Surrogate-model predictions

{"formula": "polar orthorhombic HfO2", "case": "nearest-neighbour configuration of one Y atom in place of a host Hf atom and one Lu atom in place of a host Hf atom", "xc": "ML-predicted HSE06", "binding energy in the neutral charge state [eV]": 0.72}